Estimated by a model fitted to DFT

[ML-predicted r2SCAN+rVV10] I4₁/a BaMoO₄(101) covered by Pnma PtSi(011) (remark: this method failed a lab check: work of separation): work of separation = 0.8 J/m²
[ML-predicted r2SCAN+rVV10] F4̄3m CuCl(110) covered by Fm3̄m Rh(110) (remark: this method failed a lab check: work of separation): work of separation = 1.9 J/m²
[ML-predicted r2SCAN+rVV10] C49-type TiSi₂(111) with a La(111) overlayer (remark: this method has passed no lab check, and failed one on pairs that react): work of separation = 2.9 J/m²
[ML-predicted r2SCAN+rVV10] Pm3̄m SrTiO₃(100) covered by Pnnm NiSb₂(101) (remark: this method failed a lab check: work of separation): work of separation = 0.6 J/m²
[ML-predicted r2SCAN+rVV10] Fd3̄m LaPt₂(110) covered by P6₃/mcm Zr₅Si₃(101̄0): work of separation = 4 J/m²
[ML-predicted r2SCAN+rVV10] Imma Ca₃GeO(121) covered by P6₃/mmc Pr(0001) (remark: this method failed a lab check: work of separation): work of separation = 1.1 J/m²
[ML-predicted r2SCAN+rVV10] P6̄m2 WC(112̄0) covered by P4₂/mnm MoO₂(100): work of separation = 4.1 J/m²
[ML-predicted r2SCAN+rVV10] P63/mmc Mg(0001) on P41212 SiO2(001) (remark: this method failed a lab check: work of separation): work of separation = 2 J/m²